Neural-network predictions for known or invented materials (not first-principles results).

| crystal | symmetry | theory | remark | result |
|---|---|---|---|---|
| AgNi4Sb | Cmmm | ML-HSE06 | - | predicted VBM–CBM gap 0.00 eV |
| Au(100)/Lu2O3(110) contact | - | ML-r2SCAN+rVV10 with HSE06 band edges | this method failed a lab check | electron injection barrier 3.16 eV |